This document contains no calculations or measurements, only machine-learned estimates of what each named method would give. Some random noise has been added.

Q: What is the surrogate r2SCAN segregation energy (minimum dopant energy over interface sites minus its energy within the semiconductor) for the hafnium interstitial at the boundary between SiGe(110) and a film of Ru2Si (remark: an idealized interface)? A: -2.3 eV.
Here the bulk-to-interface segregation energy for substitutional arsenic at the junction of YPt2 and Si(110) (remark: an idealized interface) is given by surrogate r2SCAN as -0.93 eV.
Density functional theory with surrogate r2SCAN puts the segregation energy per dopant atom for one boron atom in place of a host Si atom at the junction of Lu and SiGe(100) (remark: an idealized interface) at -0.2 eV.
Based on surrogate r2SCAN, the interfacial segregation energy for the Sb_Si substitutional defect at the interface that SiGe3(001) forms with a-Tm0.7Al0.3O0.91N0.39 (remark: an idealized interface; a learned potential made the glass) is estimated at -1.03 eV.
Applied to the Cu_i defect placed at the a-Al0.8Y0.2O1.5-on-Ge(100) interface (remark: an idealized interface; a learned potential made the glass), surrogate r2SCAN gives the best-site segregation energy as -1.3 eV.
